Calculated results with some random noise added

formula  space group  case  method  result
rutile germanium dioxide  -  He interstitial migration, q = 0  approximate r²SCAN  migration barrier (along [0 0 1]) 0.03 eV
orthorhombic hafnium oxide  Pca2$_1$, no. 29  Ta–Mg complex ($\mathrm{Ta_{Hf}}$–$\mathrm{Mg_{Hf}}$)  approximate HSE06  transition level above valence band (-1/-2) 5.21 eV
cubic Y2O3  Ia-3  Al on Y's site next to interstitial O  approximate HSE06  binding energy (positive if they attract) (Fermi level at mid-gap) 0.4 eV
h-BN  P63/mmc  Mg on B's site next to N on B's site  approximate HSE06  transition level above valence band (+2/+1) 0.58 eV